| crystal | symmetry | method | density [g/cm³] |
|---|---|---|---|
| trigonal Nd₃In₃Te₃IrPd₃ | P3, trigonal | ML-DFT-r2SCAN | 8.56 |
| monoclinic PtCuAl₃ | P2₁/m, monoclinic | ML-DFT-r2SCAN | 7.44 |
| tetragonal TaMn₄Pt₁₅ | P4/mmm, tetragonal | ML-DFT-r2SCAN | 18.4 |
| cubic Ga₃Sr | Pm3̄m, cubic | ML-DFT-PBEsol | 5.60 |
| tetragonal SrAgAl₂Ge | I4mm, tetragonal | ML-DFT-r2SCAN | 5.01 |
| orthorhombic NaNb₆HgMo₂C₃ | P222, orthorhombic | ML-r2SCAN+rVV10 | 8.29 |
| Ga2CuZn2Al | C2/m | ML-DFT-r2SCAN | 6.35 |
| triclinic KTl₁₁BiNb₃O₁₆ | P1, triclinic | ML-DFT-r2SCAN | 7.53 |
| CuLaFe2O6 | P1 | ML-r2SCAN+U | 6.15 |
| orthorhombic Tb₃PrFeCo₃As₈ | Pmma, orthorhombic | ML-DFT-r2SCAN | 8.17 |
| orthorhombic YCuS₂ | P2₁2₁2₁, orthorhombic | ML-DFT-r2SCAN | 4.52 |
| tetragonal BaTi₂TaSi₄ | P4/mmm, tetragonal | ML-DFT-r2SCAN | 5.63 |
| triclinic C₂₆H₄₀P₂ | P1̄, triclinic | ML-DFT-r2SCAN | 1.31 |
| Sr3GaSb3 | C2/c | ML-DFT-r2SCAN | 4.82 |
| monoclinic SrAg₉Zn₂ | C2, monoclinic | ML-DFT-r2SCAN | 8.72 |
| monoclinic Ba₄YRu₃O₁₂ | C2/m, monoclinic | ML-DFT-r2SCAN | 6.42 |